Estimates for ideal, clean interfaces

## cubic MgAg(110) grown on rhombohedral RbLaSe2(10-14)
surrogate r2SCAN+rVV10 results
remark: this method failed a lab check: work of separation
work of separation per unit area: 0.74 J m⁻²

## fcc Pd(100) grown on C40 NbGe2(10-11)
surrogate r2SCAN+rVV10 results
work of separation per unit area: 3.87 J m⁻²

## orthorhombic Cr3C2(101) grown on hexagonal Y5Ge3(10-10)
surrogate r2SCAN+rVV10 results
work of separation per unit area: 3.21 J m⁻²

## monoclinic ZrS3(001) grown on triclinic CaGe2O5(10-1)
surrogate r2SCAN+rVV10 results
work of separation per unit area: 0.34 J m⁻²

## tetragonal ZnF2(110) grown on cubic MgSe2(110)
surrogate r2SCAN+rVV10 results
work of separation per unit area: 1.35 J m⁻²

## rhombohedral BaTiF6(10-10) grown on cubic RbBr(110)
surrogate r2SCAN+rVV10 results
work of separation per unit area: 0.36 J m⁻²

## L12 ScRh3(110) grown on hexagonal WSe2(0001)
surrogate r2SCAN+rVV10 results
remark: this method failed a lab check: work of separation
work of separation per unit area: 1.23 J m⁻²

## Rh(001) on AlPO4(10−12) (berlinite structure)
surrogate r2SCAN+rVV10 results
remark: this method failed a lab check: a work of adhesion's change between two substrates
interface separation energy: 0.98 J m⁻²

## I4/mmm Sr2TiO4(001) on I41/a CaWO4(001)
surrogate r2SCAN+rVV10 results
work of separation per unit area: 0.77 J m⁻²

## trigonal BaMg2Sb2(0001) grown on rhombohedral Sb2TeSe2(0001)
surrogate r2SCAN+rVV10 results
work of separation per unit area: 0.38 J m⁻²

## tetragonal FeF2(001) grown on tetragonal Ba4Sb2O(001)
surrogate r2SCAN+rVV10 results
work of separation per unit area: 1.4 J m⁻²

## tetragonal CuAu(101) grown on tetragonal GeO2(110)
surrogate r2SCAN+rVV10 results
remark: this method failed a lab check: work of separation
work of separation per unit area: 0.92 J m⁻²

## P213 CoSi(110) on F-43m HfPdSn(100)
surrogate r2SCAN+rVV10 results
remark: this method failed a lab check: work of separation
work of separation per unit area: 2.64 J m⁻²

## MAX-phase Zr2InN(0001) grown on aragonite-type NdBO3(011)
surrogate r2SCAN+rVV10 results
remark: this method failed a lab check: work of separation
work of separation per unit area: 1.64 J m⁻²

## tetragonal TaP(001) grown on monoclinic AlNbO4(20-1)
surrogate r2SCAN+rVV10 results
remark: this method failed a lab check: work of separation
work of separation per unit area: 1.57 J m⁻²

## orthorhombic V2B3(010) grown on orthorhombic V3B4(110)
surrogate r2SCAN+rVV10 results
work of separation per unit area: 5.42 J m⁻²

## P63/m Si3N4(10-10) on F-43m SiGe(110)
surrogate r2SCAN+rVV10 results
work of separation per unit area: 2.2 J m⁻²

## Pnma CaTiO3(001) on I4/mmm Ba2PbO4(110)
surrogate r2SCAN+rVV10 results
work of separation per unit area: 1.24 J m⁻²

## hexagonal AlB2(10-12) grown on tetragonal La2O2Te(103)
surrogate r2SCAN+rVV10 results
remark: this method failed a lab check: work of separation
work of separation per unit area: 1.17 J m⁻²

## cubic CdTe(110) grown on trigonal HfS2(0001)
surrogate r2SCAN+rVV10 results
work of separation per unit area: 0.2 J m⁻²

## tetragonal TiAl(110) grown on orthorhombic RuAs2(010)
surrogate r2SCAN+rVV10 results
remark: this method failed a lab check: work of separation
work of separation per unit area: 2.57 J m⁻²

## orthorhombic Zr2Se(110) grown on tetragonal Ta3B2(111)
surrogate r2SCAN+rVV10 results
work of separation per unit area: 3.84 J m⁻²

## orthorhombic FeP2(101) grown on tetragonal KN3(112)
surrogate r2SCAN+rVV10 results
work of separation per unit area: 0.49 J m⁻²

## P21212 Pd7Se4(010) on Fm-3m Pb(100)
surrogate r2SCAN+rVV10 results
work of separation per unit area: 1.75 J m⁻²

## cubic ErSb(100) grown on hexagonal NbB2(0001)
surrogate r2SCAN+rVV10 results
work of separation per unit area: 2.76 J m⁻²

## tetragonal Nb5Te4(110) grown on rhombohedral BiAlO3(11-20)
surrogate r2SCAN+rVV10 results
remark: this method failed a lab check: work of separation
work of separation per unit area: 1.02 J m⁻²

## 6H SiC(0001)B grown on trigonal Mg3Nb6O11(0001)
surrogate r2SCAN+rVV10 results
work of separation per unit area: 2.49 J m⁻²

## tetragonal CoPt(001) grown on cubic Ba3SnO(110)
surrogate r2SCAN+rVV10 results
work of separation per unit area: 1.3 J m⁻²

## hexagonal Re(10-11) grown on α-Cr2O3(01-12)
surrogate r2SCAN+rVV10 results
remark: this method failed a lab check: work of separation
work of separation per unit area: 2.68 J m⁻²

## orthorhombic TiGe2(010) grown on fluorite-type NiSi2(111)
surrogate r2SCAN+rVV10 results
work of separation per unit area: 1.76 J m⁻²

## hcp Os(0001) grown on rhombohedral BaNiF6(11-20)
surrogate r2SCAN+rVV10 results
remark: this method failed a lab check: work of separation
work of separation per unit area: 2.22 J m⁻²

## tetragonal TiH2(101) grown on monoclinic NdS2(100)
surrogate r2SCAN+rVV10 results
remark: this method failed a lab check: work of separation
work of separation per unit area: 0.98 J m⁻²